Estimated by a model fitted to DFT

Formula & Theory & Remark & Work of separation W$_{sep}$ [J/m²] \\
\hline
ZrAl$_3$ (101)/KSmS$_2$ (10$\bar{1}$4) & estimated r2SCAN+rVV10 & this method failed a lab check: work of separation & 1.1 \\